formula, symmetry, system, method, remark, result
YThGa2Co4, Cmmm, -, ML-DFT (r2SCAN), -, plasma frequency ω_p 2.71 eV
Ca2Cu4Bi3O8, Pnma, -, ML-DFT (PBEsol), -, shear modulus μ 21.9 GPa
MnTi7Si8O28, P1, -, ML-r2SCAN+U, -, shear modulus μ 64 GPa
MgSeO4·H2O, C2/c, interstitial O, ML-hybrid DFT (HSE06), further charges may be stable, (0/−) acceptor level above the valence band 3.46 eV
Zr3SiO8, I-42m, (112) slab, ML-DFT (r2SCAN), -, surface energy γ 1.51 J m⁻²
Ta, Im-3m, dilute Ir solute, ML-DFT (r2SCAN), -, E_sol relative to the pure solute element -1.91 eV
amorphous Ti0.48Ta0.42Nb0.1O2.26, -, -, ML-r2SCAN+rVV10, a learned potential made the glass, density ρ 5.77 g/cm3
SrMoO3(110) covered by Ag(001), -, -, ML-r2SCAN+rVV10, this method failed a lab check, interfacial work of separation 1.07 J m⁻²
a-Zr0.7Al0.3O0.74N0.74 on top of monolayer MoS2, -, -, ML-r2SCAN with hybrid band edges, a learned potential made the glass; this method failed a lab check, conduction band offset (Zr0.7Al0.3O0.74N0.74 minus MoS2) 1.36 eV
largely disordered CrHf on amorphous HfO2, -, -, ML-DFT (r2SCAN), a learned potential made the glass; this method failed a lab check, WF_eff 3.56 eV
ThNi, Cmcm, (010) slab, ML-DFT (r2SCAN), -, surface energy γ 1.01 J m⁻²
K2SnP2O7, P2_1/c, -, ML-hybrid DFT (HSE06), -, ion-clamped dielectric constant 2.62
YAl2Ge2, P-3m1, (02-21) surface, ML-DFT (r2SCAN), -, work function 3.94 eV
Cu2ZrAl, Fm-3m, "Al_Cu + Cu_Al antisite pair, charge: 0", ML-DFT (r2SCAN), -, energy cost of swapping two nearby atoms 1.28 eV
ScCoZn6, Amm2, -, ML-DFT (r2SCAN), -, bulk modulus K 97 GPa
Ba6NP2S3, C2/m, -, ML-r2SCAN+rVV10, -, shear modulus μ 20.3 GPa